Compound	Space group	Method	Surface energy [J/m2]
(061)-oriented ScWB₄ surface	Cmmm	ML-r2SCAN meta-GGA	2.54